{"formula": "Ti₂VSe₂S₂", "sg": "C2/m", "xc": "ML-DFT (r2SCAN)", "C13 [GPa]": 38}